| Compound | Symmetry | Case | Method | Remark | Result |
|---|---|---|---|---|---|
| body-centered cubic V(100)/cubic Cs₂GeF₆(111) stack | - | - | ML-r²SCAN+rVV10 with HSE06 band edges | this method failed a lab check | electron barrier 1.0 eV |
| Li4Cu2Ni5N3 | Fmm2 | - | ML-r²SCAN | - | predicted band gap 0.0 eV |
| Ni3AgAs3 | P63/m | - | ML-r²SCAN+rVV10 | - | shear modulus 28 GPa |
| amorphous Ge33Te48Se19 | - | - | ML-r²SCAN+rVV10 | a learned potential made the glass | Young's modulus 21 GPa |
| Hf₃ZrN₂ | C2/m | neutral N-site vacancy, N-rich | ML-r²SCAN | - | defect formation energy 4.1 eV |
| Fe₂AgAu₇ | P3̄1m | - | ML-r²SCAN | - | energy of formation 0.1 eV per atom |
| C₁₆H₁₅NO₂ | P1 | (101̄) facet | ML-r²SCAN | - | ionization potential 5.2 eV |
| Zr₂Au₂Ag | Pmmm | - | ML-r²SCAN | - | shear modulus 44 GPa |
| Zn2ScSbO6 | R3 | - | ML-r²SCAN0 | - | static permittivity 17 |
| interface between Ag(001) and BeO(101̄0) | - | - | ML-r²SCAN+rVV10 with HSE06 band edges | - | electron barrier 5.1 eV |
| ZrGe on AlGaSb2(110) | - | - | ML-r²SCAN with HSE06 band edges | this method failed a lab check | electron barrier 0.4 eV |
| RaSr₄C₂S₄O₄ | I4/mmm | - | ML-r²SCAN | without LO-TO splitting | top optical phonon 1935 cm⁻¹ |
| Cu(Hf) alloy at 650 K | - | - | ML-r²SCAN | - | free energy of segregation to grain boundaries -0.8 eV |
| Ag₂HfTiO₅ | P1 | Ti/Ag site exchange, charge: 0 | ML-r²SCAN | - | energy to exchange two nearby atoms 2.2 eV |
| non-crystalline Ga₂₇Sn₁₅Se₅₈ (at.%) | - | - | ML-r²SCAN+D3 | a learned potential made the glass | formation energy -0.5 eV/atom |
| NiMo₂O₆ | P4₂/mnm | - | ML-r²SCAN+U | - | mean electron mass 2.8 electron masses |